Estimates from a network trained on simulations for real and hypothetical materials (not simulated directly)

CaMg8Nb6In3Mo [#12] | ML-DFT (r2SCAN) | bulk modulus under hydrostatic loading 75 GPa